Machine-learning estimates, not calculations

Calculations on R-3m KLaO2(10-14) with a P-421c tetrapalladium sulfide (001) overlayer with ML-predicted r²SCAN+rVV10 (remark: this method failed a lab check: work of separation) yield a work of separation (WoS) of 1.6 J/m2.
With ML-predicted r²SCAN+rVV10, we obtain for I-42d copper gallium diselenide (101) with a P63/mmc tungsten disulfide (0001) overlayer a work of separation (WoS) of 0.22 J/m2.
With ML-predicted r²SCAN+rVV10, we obtain for I4/mcm tribarium silicate (001) with a Fm-3m copper(110) overlayer (remark: this method failed a lab check: work of separation) a work of separation (WoS) of 1.14 J/m2.
With ML-predicted r²SCAN+rVV10, we obtain for copper(111) on top of CuAl2-structured dinickel boride (112) (remark: this method has passed no lab check, and failed one on pairs that react) an interfacial cleavage energy of 3.56 J/m2.